# Learned estimates of DFT results for possibly hypothetical materials (not simulated directly)

With ML-r2SCAN+rVV10, we obtain for TiSi2(010) (C54 structure) covered by Co(0001) (remark: this method failed a lab check) an interface separation energy of 3.81 J/m².